These calculated values have been blurred a little, so none is exact

approximate HSE06 run on monoclinic hafnium oxide, complex of a S atom occupying an O lattice site and a Ta atom occupying a Hf lattice site (S_O–Ta_Hf) (remark: some electrons of S_O–Ta_Hf(-2) may be the host's own; a level of S_O–Ta_Hf may be missing) finished: pair binding energy (n-type limit, E_F = E_c, positive if bound) = 0.93 eV